# ML estimates for real and hypothetical materials (not simulated directly)

With ML-r²SCAN+rVV10, we obtain for Pd(001)/N-ended ε-Fe2N-type Ta2N(−12−11) (remark: this method failed a lab check) a work of separation of 4.04 J/m².
With ML-r²SCAN+rVV10, we obtain for the TlBiS2(10-14)/FeP2(010) interface (remark: this method failed a lab check) a work of separation of 0.84 J/m².